# Machine-learning estimates for real and hypothetical materials (not calculations)

Within ML-r2SCAN+rVV10, a bilayer of AlGeTe (remark: this method failed a lab check) is found to have a work of separation of 0.241 J/m². the Y3Si2O8F(110) surface (C2/m, No. 12) (from the bulk band edges) was studied in ML-r²SCAN, where its ionization energy equals 7.26 eV. a β-(AlxIn1−x)2O3 (x = 0.75)/β-AlInxGa1−xO3 (x = 0.5) heterostructure, (001) orientation, at the in-plane lattice constant of β-Al0.25Ga1.75O3 was studied in an ML model of a dielectric-dependent hybrid + SOC (remark: this method failed a lab check), where its hole barrier from the first layer into the second equals -0.31 eV. a Gd/O-terminated diamond(110) stack was studied in ML-r2SCAN with HSE06 band edges (remark: this method failed a lab check; 4f levels left out), where its electron barrier equals 3.45 eV. Within ML-rev-vdW-DF2, TlYO2 (Pmmn) is found to have an estimated band gap of 0.42 eV. Within ML-r²SCAN, HfP2O7 (P-1, No. 2) is found to have a bulk modulus of 49.4 GPa. Within ML-HSE06 + SOC, a Si1−xGex (x = 0.875)/Si1−xGex (x = 0.15625) heterostructure, (001) orientation, at the in-plane lattice constant of GaAs (remark: this method failed a lab check) is found to have an electron barrier from the first layer into the second of -0.62 eV. a La0.5Bi0.5Sc0.5In0.5O3/KTaxNb1−xO3 (x = 0.75) heterostructure, (001) orientation, at the in-plane lattice constant of AgSbO3 was studied in an ML model of a dielectric-dependent hybrid + SOC (remark: this method failed a lab check), where its hole barrier from the first layer into the second equals 1.11 eV. SnNi2Sc2 (Cmmm, No. 65) was studied in ML-r²SCAN, where its plasma frequency equals 4.72 eV. the Bi12SiO20(100)/cubic GaN(110) interface was studied in ML-r2SCAN+rVV10 with HSE06 band edges, where its valence offset (film less substrate) equals -0.65 eV. Within ML-r²SCAN, a Ru/GaN(000-1) stack is found to have an interface energy of 2.30 J/m². Within ML-r2SCAN+rVV10, HfO2-ZrO2-La2O3 glass (molar ratio 64.6:32.8:2.6) (remark: a learned potential made the glass) is found to have a Young's modulus of 141 GPa.